# ML estimates for real and hypothetical materials (not simulated directly)

crystalline MoTiC<sub>2</sub> gate on Al<sub>2</sub>O<sub>3</sub> / ML-DFT-r2SCAN (remark: a learned potential made the glass; this method failed a lab check) / effective work function: 4.17 eV
Pd<sub>3</sub>Si gate on ZrO<sub>2</sub> / ML-DFT-r2SCAN (remark: a learned potential made the glass; this method failed a lab check) / effective work function: 4.47 eV
MoMn gate on SiO<sub>2</sub> / ML-DFT-r2SCAN (remark: a learned potential made the glass; this method failed a lab check) / effective work function: 4.10 eV
crystalline MoHfC2 on amorphous HfO2 / ML-DFT-r2SCAN (remark: a learned potential made the glass; this method failed a lab check) / effective work function: 4.16 eV
TaMo gate on SiO<sub>2</sub> / ML-DFT-r2SCAN (remark: a learned potential made the glass; this method failed a lab check) / effective work function: 4.01 eV
largely disordered SbSc gate on HfO<sub>2</sub> / ML-DFT-r2SCAN (remark: a learned potential made the glass; this method failed a lab check) / effective work function: 3.51 eV
Ta<sub>3</sub>Ni gate on SiO<sub>2</sub> / ML-DFT-r2SCAN (remark: a learned potential made the glass; this method failed a lab check) / effective work function: 4.10 eV
Mn<sub>3</sub>Ir gate on HfSiO<sub>4</sub> / ML-DFT-r2SCAN (remark: a learned potential made the glass; this method failed a lab check) / effective work function: 4.59 eV
crystalline Zr3WC4 on amorphous Al2O3 / ML-DFT-r2SCAN (remark: a learned potential made the glass; this method failed a lab check) / effective work function: 3.83 eV
crystalline ZrNb gate on ZrO<sub>2</sub> / ML-DFT-r2SCAN (remark: a learned potential made the glass; this method failed a lab check) / effective work function: 3.64 eV
AgCa gate on HfO<sub>2</sub> / ML-DFT-r2SCAN (remark: a learned potential made the glass; this method failed a lab check) / effective work function: 3.28 eV
MnRu on amorphous Al2O3 / ML-DFT-r2SCAN (remark: a learned potential made the glass; this method failed a lab check) / effective work function: 4.43 eV
crystalline Ta<sub>3</sub>ZrC<sub>4</sub> gate on ZrO<sub>2</sub>, interfacial oxygen 2 nm⁻² / ML-DFT-r2SCAN (remark: a learned potential made the glass; this method failed a lab check) / effective work function: 4.38 eV
Nb<sub>3</sub>Sn gate on HfO<sub>2</sub> / ML-DFT-r2SCAN (remark: a learned potential made the glass; this method failed a lab check) / effective work function: 3.95 eV
Mo<sub>3</sub>Sb gate on Al<sub>2</sub>O<sub>3</sub> / ML-DFT-r2SCAN (remark: a learned potential made the glass; this method failed a lab check) / effective work function: 4.26 eV
largely disordered NbPt gate on HfO<sub>2</sub> / ML-DFT-r2SCAN (remark: a learned potential made the glass; this method failed a lab check) / effective work function: 4.11 eV
Cd3Sn on amorphous HfSiO4 / ML-DFT-r2SCAN (remark: a learned potential made the glass; this method failed a lab check) / effective work function: 4.19 eV
Ta3Ru on amorphous Al2O3 / ML-DFT-r2SCAN (remark: a learned potential made the glass; this method failed a lab check) / effective work function: 3.91 eV
crystalline VWN<sub>2</sub> gate on HfO<sub>2</sub> / ML-DFT-r2SCAN (remark: a learned potential made the glass; this method failed a lab check) / effective work function: 3.91 eV
MnMo gate on Al<sub>2</sub>O<sub>3</sub> / ML-DFT-r2SCAN (remark: a learned potential made the glass; this method failed a lab check) / effective work function: 4.04 eV
La<sub>3</sub>W gate on Al<sub>2</sub>O<sub>3</sub> / ML-DFT-r2SCAN (remark: a learned potential made the glass; this method failed a lab check) / effective work function: 3.38 eV
In<sub>3</sub>V gate on ZrO<sub>2</sub> / ML-DFT-r2SCAN (remark: a learned potential made the glass; this method failed a lab check) / effective work function: 4.01 eV
Sb<sub>3</sub>Mn gate on HfO<sub>2</sub> / ML-DFT-r2SCAN (remark: a learned potential made the glass; this method failed a lab check) / effective work function: 4.61 eV
crystalline MoNi on amorphous Al2O3 with 7 O/nm² between them / ML-DFT-r2SCAN (remark: a learned potential made the glass; this method failed a lab check) / effective work function: 5.32 eV
Zn3Zr on amorphous SiO2 / ML-DFT-r2SCAN (remark: a learned potential made the glass; this method failed a lab check) / effective work function: 3.90 eV
CdZr gate on Al<sub>2</sub>O<sub>3</sub> / ML-DFT-r2SCAN (remark: a learned potential made the glass; this method failed a lab check) / effective work function: 3.73 eV
AgPt gate on HfO<sub>2</sub>, interfacial oxygen 2 nm⁻² / ML-DFT-r2SCAN (remark: a learned potential made the glass; this method failed a lab check) / effective work function: 5.26 eV
crystalline AgPt on amorphous ZrO2 / ML-DFT-r2SCAN (remark: a learned potential made the glass; this method failed a lab check) / effective work function: 4.77 eV
Mg3Si on amorphous Al2O3 / ML-DFT-r2SCAN (remark: a learned potential made the glass; this method failed a lab check) / effective work function: 3.31 eV
Ca3Lu on amorphous ZrO2 / ML-DFT-r2SCAN (remark: a learned potential made the glass; this method failed a lab check) / effective work function: 3.54 eV
crystalline HfZrN<sub>2</sub> gate on ZrO<sub>2</sub> / ML-DFT-r2SCAN (remark: a learned potential made the glass; this method failed a lab check) / effective work function: 3.63 eV
Fe3Al on amorphous ZrO2 / ML-DFT-r2SCAN (remark: a learned potential made the glass; this method failed a lab check) / effective work function: 4.00 eV